Estimates for ideal, clean interfaces

Pm-3m TbMg(110) on Ibam SiS2(110) by surrogate r²SCAN+rVV10 (remark: this method failed a lab check: work of separation) -> work of separation 1.4 J/m²
NiAl(110) in contact with ZnF2(110) (rutile type) by surrogate r²SCAN+rVV10 (remark: this method failed a lab check: a work of adhesion's change between two substrates) -> work of separation 0.84 J/m²
Cmcm Hf3AlN(010)/P3121 Se(10-10) junction by surrogate r²SCAN+rVV10 (remark: this method failed a lab check: work of separation) -> work of separation 4.35 J/m²
Fm-3m NiSi2(110)/P6/mmm YCu5(10-10) junction by surrogate r²SCAN+rVV10 -> work of separation 2.75 J/m²
P6/mmm NdGa2(0001)/Cmc21 Zn2PN3(100) junction by surrogate r²SCAN+rVV10 (remark: this method failed a lab check: work of separation) -> work of separation 2.18 J/m²
Pm-3n Cr3Si(100)/Im-3m V(100) junction by surrogate r²SCAN+rVV10 -> work of separation 4.75 J/m²
Be(0001) in contact with MoSi-ended Mo3Si(001) (A15 type) by surrogate r²SCAN+rVV10 (remark: this method has passed no lab check, and failed one on pairs that react) -> work of separation 3.27 J/m²
Cmcm Pd3S(111) on Pm-3m TbHg(110) by surrogate r²SCAN+rVV10 -> work of separation 3.12 J/m²
P4/mmm MnIr(101)/Fm-3m La(110) junction by surrogate r²SCAN+rVV10 -> work of separation 2.94 J/m²
P63/mmc Cr2AlC(0001)/R-3 CaPdF6(01-12) junction by surrogate r²SCAN+rVV10 (remark: this method failed a lab check: work of separation) -> work of separation 5.62 J/m²
Im-3m Ra(110)/P4/nmm LaCuOSe(102) junction by surrogate r²SCAN+rVV10 (remark: this method failed a lab check: work of separation) -> work of separation 0.84 J/m²
Fd-3m Ti2C(100)/R-3m CuFeO2(01-12) junction by surrogate r²SCAN+rVV10 (remark: this method failed a lab check: work of separation) -> work of separation 2.72 J/m²